ML-DFT (r2SCAN) gives TbNi₂SbO₆ (space group P2₁/c) a static dielectric constant of 15.2.
ML-r2SCAN+rVV10 gives glassy aluminum lanthanum yttrium hafnium oxide (La/(Al+La+Y+Hf) = 0.15, Y/(Al+La+Y+Hf) = 0.11, Hf/(Al+La+Y+Hf) = 0.05) (remark: a learned potential made the glass) a Young's modulus of 123 GPa.
ML-r2SCAN+rVV10 with HSE06 band edges predicts that monolayer HfSe2 on V(100) (remark: this method failed a lab check) has an electron barrier of 0.40 eV.
ML-DFT (r2SCAN) gives PbFCl-type NdSeF a static dielectric constant of 16.3.
ML-r2SCAN+rVV10 with HSE06 band edges gives europium on the lithium site in Li₄Cs₂SbAs (space group Imm2) (remark: further charges may be stable) a transition level above valence band (+1/0) of 1.03 eV.
an ML model of a dielectric-dependent hybrid+SOC gives the BaTi₀.₂₅Hf₀.₇₅O₃/Ca₀.₅Ba₀.₅ZrO₃ heterojunction on LaAl₀.₇₅Y₀.₂₅O₃(001) (remark: this method failed a lab check) an electron barrier from the first layer into the second of 0.84 eV.
ML-DFT (r2SCAN) predicts that the (010) face of Bi₂Ce₃N₂ (space group C2/m) has a work function of 3.34 eV.
an ML model of the study of a defect (r2SCAN, against HSE06's band edges) gives interstitial H in InGaF6 (space group R-3) (remark: further charges may be stable) a defect's formation energy in mid-gap, under the growth that favours it of -0.38 eV.
ML-DFT (r2SCAN) gives Ga₉Nb₃Zr₂ (space group Cmcm) a formation energy of -0.50 eV per atom.
ML-DFT (r2SCAN) predicts that Pt₆Sn₂Ag₃Sr₂ (space group Pnma) has a shear modulus of 36.3 GPa.
ML-DFT (r2SCAN) predicts that the (110) surface of Fe3Ir (space group Pm-3m) has a surface energy of 2.62 J/m².
ML-r2SCAN+rVV10 predicts that BiSiSe (space group Pbca) has a mean lattice thermal conductivity with one isotope of each element at 300 K by the Boltzmann equation in r2SCAN of 2.35 W/(m K).
ML-DFT (r2SCAN) predicts that CoLaSi₃ (space group C2/m) has a formation energy of -0.56 eV per atom.
ML-DFT (r2SCAN) gives Rh₂GeSb (space group Pmn2₁) a bulk modulus of 158 GPa.
ML-DFT (r2SCAN) predicts that crystalline Al₃Mo/a-ZrO₂, with 4.5 interfacial O atoms per nm² (remark: a learned potential made the glass; this method failed a lab check) has an effective work function of 3.69 eV.
ML-hybrid DFT (HSE06) gives F vacancy in ScF3 (space group Pm-3m) (remark: further charges may be stable) a transition level above valence band (0/-1) of 8.20 eV.
ML-DFT (r2SCAN) predicts that the (101̄0) face of PtZnZr₂ (space group P3̄m1) has a work function of 3.63 eV.
ML-hybrid DFT (HSE06) predicts that thorium on the oxygen site in Nb₅Rb₃O₁₄ (space group P31m) (remark: further charges may be stable) has a transition level above valence band (+1/0) of 3.86 eV.
ML-r2SCAN+rVV10 with HSE06 band edges gives a Ta₂N (112̄1̄)/cubic CdSe (110) Schottky contact (remark: this method failed a lab check) an electron barrier of -0.34 eV.
ML-r2SCAN+rVV10 gives Se and K on each other's sites in K2Sn2Se3 (space group P213) (charge: 0) an energy to exchange two nearby atoms of 2.46 eV.
ML-DFT (r2SCAN) gives the PdTe/Si (111) metal-semiconductor junction, with Pt segregated at the interface an interface energy of -0.25 J/m².
ML-hybrid DFT (HSE06) predicts that glassy silicon scandium lanthanum tantalum oxide (Sc/(Si+Sc+La+Ta) = 0.25, La/(Si+Sc+La+Ta) = 0.24, Ta/(Si+Sc+La+Ta) = 0.12) (remark: a learned potential made the glass) has a predicted gap with tail states of 5.48 eV.
ML-hybrid DFT (HSE06) gives the (001) face of TaBiCaO₅ (space group P2₁/c) (from the bulk band edges) an ionization potential of 6.77 eV.
ML-r2SCAN+rVV10 gives amorphous Al39Lu25Ti21Hf15 oxide (remark: a learned potential made the glass) a formation energy of -3.48 eV/atom.